# Values estimated by a neural network for materials that may not exist (not calculations)

We ran ML-DFT (r2SCAN) on PaCaNa<sub>2</sub>S<sub>4</sub> [#119] and found that its hole mass (in the ab plane) is 12.5 m_e. We ran ML-r2SCAN+rVV10 on RuMgI<sub>6</sub> [#162] and found that its hole mass (in the ab plane) is 2.38 m_e.